Q: What does ML-r²SCAN+rVV10 give for melt-quenched amorphous SnGeSbTe (atomic ratio Sn:Ge:Sb:Te = 35:12:21:32) (remark: a learned potential made the glass)?
A: The mass density (ρ) is 6.0 g/cm3.

Q: What does ML-r²SCAN+rVV10 give for melt-quenched amorphous Ge–Ti–W–O (28.4 at.% Ge, 2.3 at.% Ti, 2 at.% W and 67.3 at.% O) (remark: a learned potential made the glass)?
A: The mass density (ρ) is 3.7 g/cm3.

Task: estimate the ML-r²SCAN+rVV10 result for amorphous Au63Nb19In18 oxide (remark: a learned potential made the glass).
Answer: mass density (ρ) 7.6 g/cm3

Task: estimate the ML-r2SCAN result for a-ZrNiP (atomic ratio Zr:Ni:P = 52:19:29) (remark: a learned potential made the glass).
Answer: mass density (ρ) 6.4 g/cm3

Task: estimate the ML-r²SCAN+rVV10 result for amorphous Mg54La46 oxide (remark: a learned potential made the glass).
Answer: mass density (ρ) 5.0 g/cm3

Task: estimate the ML-r²SCAN+rVV10 result for melt-quenched amorphous GeAsTeS (atomic ratio Ge:As:Te:S = 16:9:51:24) (remark: a learned potential made the glass).
Answer: mass density (ρ) 4.7 g/cm3

Q: What does ML-r²SCAN+rVV10 give for amorphous Mg57Si43 oxide (remark: a learned potential made the glass)?
A: The mass density (ρ) is 2.8 g/cm3.

Task: estimate the ML-r²SCAN+rVV10 result for melt-quenched amorphous Al–O–N (45 at.% Al, 30.3 at.% O and 24.8 at.% N) (remark: a learned potential made the glass).
Answer: mass density (ρ) 3.1 g/cm3

Q: What does ML-r²SCAN+rVV10 give for melt-quenched amorphous Zr–Pb–Al–Nb–O (19.7 at.% Zr, 8.6 at.% Pb, 7.4 at.% Al, 1.5 at.% Nb and 62.8 at.% O) (remark: a learned potential made the glass)?
A: The mass density (ρ) is 5.8 g/cm3.

Task: estimate the ML-r²SCAN+rVV10 result for melt-quenched amorphous Zr–Hf–Y–Ti–O (19.9 at.% Zr, 6.5 at.% Hf, 6.2 at.% Y, 1.7 at.% Ti and 65.6 at.% O) (remark: a learned potential made the glass).
Answer: mass density (ρ) 6.2 g/cm3

Task: estimate the ML-r²SCAN+rVV10 result for melt-quenched amorphous AsTeSe (atomic ratio As:Te:Se = 10:69:21) (remark: a learned potential made the glass).
Answer: mass density (ρ) 5.4 g/cm3

Q: What does ML-r²SCAN+rVV10 give for melt-quenched amorphous Si–Sc–O (18.8 at.% Si, 17.4 at.% Sc and 63.8 at.% O) (remark: a learned potential made the glass)?
A: The mass density (ρ) is 3.0 g/cm3.

Task: estimate the ML-r²SCAN+rVV10 result for amorphous Ta59La21Y20 oxynitride with 50% N (remark: a learned potential made the glass).
Answer: mass density (ρ) 7.8 g/cm3

Q: What does ML-r²SCAN+rVV10 give for melt-quenched amorphous Hf–Ti–Si–O (18.3 at.% Hf, 12.3 at.% Ti, 2.7 at.% Si and 66.7 at.% O) (remark: a learned potential made the glass)?
A: The mass density (ρ) is 7.0 g/cm3.

Task: estimate the ML-r²SCAN+rVV10 result for amorphous Hf39Zr35Si26 oxide (remark: a learned potential made the glass).
Answer: mass density (ρ) 6.2 g/cm3

Task: estimate the ML-r²SCAN+rVV10 result for melt-quenched amorphous Si–Mg–P–O (29.4 at.% Si, 2.4 at.% Mg, 2 at.% P and 66.2 at.% O) (remark: a learned potential made the glass).
Answer: mass density (ρ) 2.3 g/cm3

Task: estimate the ML-r²SCAN+rVV10 result for melt-quenched amorphous Ta–Al–Si–O (21 at.% Ta, 6.5 at.% Al, 3.4 at.% Si and 69.1 at.% O) (remark: a learned potential made the glass).
Answer: mass density (ρ) 6.3 g/cm3

Q: What does ML-r2SCAN give for a-FeWSn (atomic ratio Fe:W:Sn = 54:28:18) (remark: a learned potential made the glass)?
A: The mass density (ρ) is 11.4 g/cm3.

Q: What does ML-r²SCAN+rVV10 give for melt-quenched amorphous Si5Te3Se2 (remark: a learned potential made the glass)?
A: The mass density (ρ) is 3.7 g/cm3.

Q: What does ML-r²SCAN+rVV10 give for melt-quenched amorphous Nb–Ba–Zr–Hf–O (12.3 at.% Nb, 8.9 at.% Ba, 7.5 at.% Zr, 5.5 at.% Hf and 65.8 at.% O) (remark: a learned potential made the glass)?
A: The mass density (ρ) is 5.6 g/cm3.

Q: What does ML-r²SCAN+rVV10 give for amorphous Ta91Bi9 oxide (remark: a learned potential made the glass)?
A: The mass density (ρ) is 7.7 g/cm3.

Q: What does ML-r²SCAN+rVV10 give for melt-quenched amorphous Ti–Si–Hf–O (17.3 at.% Ti, 13 at.% Si, 3 at.% Hf and 66.7 at.% O) (remark: a learned potential made the glass)?
A: The mass density (ρ) is 3.6 g/cm3.

Q: What does ML-r²SCAN+rVV10 give for melt-quenched amorphous Al–Zr–Ti–O (24.7 at.% Al, 7.1 at.% Zr, 5.6 at.% Ti and 62.5 at.% O) (remark: a learned potential made the glass)?
A: The mass density (ρ) is 3.8 g/cm3.

Task: estimate the ML-r²SCAN+rVV10 result for melt-quenched amorphous Nb–K–O (25.8 at.% Nb, 6.5 at.% K and 67.7 at.% O) (remark: a learned potential made the glass).
Answer: mass density (ρ) 4.0 g/cm3

Q: What does ML-r²SCAN+rVV10 give for melt-quenched amorphous Al–Hf–Y–Ti–O (12.9 at.% Al, 10.7 at.% Hf, 8.1 at.% Y, 5.2 at.% Ti and 63.2 at.% O) (remark: a learned potential made the glass)?
A: The mass density (ρ) is 5.9 g/cm3.

Q: What does ML-r²SCAN+rVV10 give for melt-quenched amorphous InGeTe (atomic ratio In:Ge:Te = 14:5:81) (remark: a learned potential made the glass)?
A: The mass density (ρ) is 5.7 g/cm3.

Q: What does ML-r²SCAN+rVV10 give for melt-quenched amorphous Zr–Nb–Ta–O (20.5 at.% Zr, 6.3 at.% Nb, 4.7 at.% Ta and 68.5 at.% O) (remark: a learned potential made the glass)?
A: The mass density (ρ) is 5.8 g/cm3.

Q: What does ML-r2SCAN give for a-TaNiTi (atomic ratio Ta:Ni:Ti = 71:21:8) (remark: a learned potential made the glass)?
A: The mass density (ρ) is 14.5 g/cm3.

Task: estimate the ML-r²SCAN+rVV10 result for melt-quenched amorphous Zr–Sr–O (30.3 at.% Zr, 4.5 at.% Sr and 65.2 at.% O) (remark: a learned potential made the glass).
Answer: mass density (ρ) 5.3 g/cm3

Q: What does ML-r2SCAN give for a-CoZrTa (atomic ratio Co:Zr:Ta = 69:27:4) (remark: a learned potential made the glass)?
A: The mass density (ρ) is 8.6 g/cm3.

Q: What does ML-r²SCAN+rVV10 give for melt-quenched amorphous La–Zr–Ti–Hf–O–N (17.9 at.% La, 14.5 at.% Zr, 5.4 at.% Ti, 3.7 at.% Hf, 26.9 at.% O and 31.6 at.% N) (remark: a learned potential made the glass)?
A: The mass density (ρ) is 6.1 g/cm3.

Task: estimate the ML-r²SCAN+rVV10 result for melt-quenched amorphous Y–Al–Zr–Hf–O (19.7 at.% Y, 8 at.% Al, 7.6 at.% Zr, 2.7 at.% Hf and 62 at.% O) (remark: a learned potential made the glass).
Answer: mass density (ρ) 5.2 g/cm3